{"compound": "BaY4Si5O17", "space_group": "P21/m", "system": "Na on Ba's site", "method": "ML-r2SCAN with HSE06 band edges", "remark": "further charges may be stable", "(0/−) level relative to the valence band maximum [eV]": 1.57}